Machine-learning estimates, not calculations

Crystal  Space group  Case  Theory  Remark  Result
cuprite Cu2O  -  complex of a Fe atom occupying a Cu site and a Li_i interstitial  surrogate HSE06  -  binding energy of the neutral pair 0.55 eV
hexagonal La2O3  -  W on La's site next to Zr on La's site  ML-predicted HSE06  shallow levels aren't counted  ε(+3/+2) referenced to the valence band edge 2.88 eV
Si-I  -  Cr_i interstitial paired with an extra, interstitial iron atom  ML-HSE06  shallow levels aren't counted  (+2/+1) level measured from the valence band maximum 0.43 eV
monoclinic Ga2O3  -  interstitial Ga as a nearest neighbour of a single Li atom replacing Ga  ML-estimated HSE06  -  binding energy (positive if they attract) (between neutral defects) 8.34 eV
α-quartz SiO2  -  nearest-neighbor pair of a Sb_Si substitution and Na on the Si site  estimated HSE06  -  binding energy of the pair in charge state +1 1.24 eV
zinc-blende InP  -  Ge interstitial in the 0 charge state  ML-predicted r2SCAN  -  hopping barrier for long-range diffusion 0.85 eV
Al2O3  C2/m  vacancy-mediated selenium diffusion, θ-phase, on O's site, paired with a vacancy of O, charge 0  estimated HSE06  -  kinetic barrier to long-range diffusion 4.33 eV
zinc-blende GaAs  -  complex of the O interstitial and one H atom in an interstitial position at nearest-neighbour separation  ML-estimated HSE06  -  energy lowering upon pairing, H_i(-1) + O_i(0) → H_i–O_i(-1) 0.28 eV